Machine-learning estimates, not calculations

| crystal | theory | work of separation per unit area [J/m^2] |
|---|---|---|
| P6_3/mmc Dy(0001) grown on Cmcm ScGe(010) | estimated r2SCAN+rVV10 | 2.08 |
| P-3m1 Ta2C(0001) grown on Fm-3m Al(100) | estimated r2SCAN+rVV10 | 4.29 |